Machine-learning estimates, not calculations

| formula | method | remark | interfacial work of separation [J m-2] |
|---|---|---|---|
| orthorhombic Pd2B(110)/hexagonal WC(11-20) interface | ML-estimated r2SCAN+rVV10 | - | 3.13 |
| cubic TaN(100)/rhombohedral Bi2Te3(0001) interface | ML-estimated r2SCAN+rVV10 | this method failed a lab check: work of separation | 0.94 |
| orthorhombic CuTe(001)/tetragonal Ba2ZnN2(001) interface | ML-estimated r2SCAN+rVV10 | this method failed a lab check: work of separation | 0.74 |
| Pt(001)/B-terminated Ta2B(001) interface | ML-estimated r2SCAN+rVV10 | this method has passed no lab check, and failed one on pairs that react | 5.28 |
| cubic PrH2(111)/orthorhombic RbO(011) interface | ML-estimated r2SCAN+rVV10 | this method failed a lab check: work of separation | 0.2 |
| orthorhombic ThS2(100)/cubic PbSe(100) interface | ML-estimated r2SCAN+rVV10 | - | 0.32 |
| Li(110) on HfO2(001) (baddeleyite structure) | ML-estimated r2SCAN+rVV10 | this method failed a lab check: a work of adhesion's change between two substrates | 1.51 |
| hexagonal CuS(0001)/trigonal GaPO4(0001) interface | ML-estimated r2SCAN+rVV10 | this method failed a lab check: work of separation | 1.24 |
| Pnma PdGe(101) on I4/mmm Mn2Au(103) | ML-estimated r2SCAN+rVV10 | - | 2.49 |
| P4/mmm TiAlN2(110) [rock salt (100)] on R-3m KDyS2(10-14) | ML-estimated r2SCAN+rVV10 | this method failed a lab check: work of separation | 1.05 |
| orthorhombic NiB(111)/hexagonal MnSb(10-10) interface | ML-estimated r2SCAN+rVV10 | - | 1.91 |
| cubic BaF2(111)/monoclinic ZrMo2O8(20-1) interface | ML-estimated r2SCAN+rVV10 | - | 1.07 |